Surrogate-model predictions

InGaZnO4 in P2/m, Al on In's site next to Li on In's site, an ordered alloy by ML-HSE (remark: shallow levels aren't counted) -> (0/1-) defect level above the top of the valence band 0.82 eV
4H-CSi in No. 186, arsenic substituting for carbon neighboring nitrogen substituting for carbon (As_C–N_C) by ML-estimated HSE -> association energy (As_C¹⁺ + N_C¹⁺ -> (As_C–N_C)²⁺, positive means attraction) -0.39 eV
BeO in No. 186, tantalum–vacancy pair moving on the beryllium sublattice, wurtzite, q=-2 by ML-estimated r²SCAN -> migration barrier 2.45 eV
zinc-blende GaAs in F-43m, La on Ga's site next to Se on As's site by ML-estimated HSE -> association energy (La_Ga⁰ + Se_As¹⁺ -> (La_Ga–Se_As)¹⁺, positive means attraction) 0.22 eV
2H-S₂W, aluminum substituting for tungsten neighboring carbon substituting for sulfur (Al_W–C_S) by ML-predicted HSE (remark: shallow levels aren't counted) -> (1-/2-) defect level above the top of the valence band 0.83 eV
anatase (O₂Ti), indium substituting for titanium neighboring silicon substituting for titanium (In_Ti–Si_Ti) by surrogate HSE -> association energy (In_Ti⁰ + Si_Ti⁰ -> (In_Ti–Si_Ti)⁰, positive means attraction) 0.27 eV
zincblende Si₀.₅Ge₀.₅, bismuth substituting for germanium neighboring an interstitial chromium atom (Bi_Ge–Crᵢ), modeled as an ordered alloy by ML-predicted HSE -> association energy (Bi_Ge¹⁺ + Crᵢ⁰ -> (Bi_Ge–Crᵢ)¹⁺, positive means attraction) 0.21 eV
Ge, diffusion of interstitial tungsten, q=+2 by estimated r²SCAN -> migration barrier 1.07 eV
AlN, diffusion of interstitial sulfur, q=+2 by ML-predicted HSE -> migration barrier 1.74 eV
N₄Si₃ in No. 176, diffusion of interstitial zinc, β-phase, q=0 by ML-estimated HSE -> migration barrier 0.11 eV
zincblende SZn, tungsten substituting for zinc neighboring an interstitial copper atom (W_Zn–Cuᵢ) by estimated HSE -> association energy (neutral pair from neutral constituents, positive means attraction) 1.14 eV
GaP, diffusion of interstitial nitrogen, q=-1 by ML-predicted r²SCAN -> migration barrier 1.5 eV
InP, indium vacancy neighboring an interstitial lithium atom (V_In–Liᵢ) by ML-predicted HSE -> association energy (Fermi energy at mid-gap, positive means attraction) 1.4 eV
OZn, diffusion of interstitial tin, q=0 by ML-HSE -> migration barrier 0.96 eV
molybdenite (MoS₂) in No. 194, barium substituting for molybdenum neighboring a molybdenum vacancy (Ba_Mo–V_Mo) by ML-HSE -> association energy (Ba_Mo⁰ + V_Mo¹⁻ -> (Ba_Mo–V_Mo)¹⁻, positive means attraction) 2.72 eV
ordered Hf₀.₅Zr₀.₅O₂ in No. 7, hafnium interstitial neighboring an interstitial sodium atom (Hfᵢ–Naᵢ), modeled as an ordered alloy by ML-HSE -> association energy (Hfᵢ⁰ + Naᵢ¹⁺ -> (Hfᵢ–Naᵢ)¹⁺, positive means attraction) 0.23 eV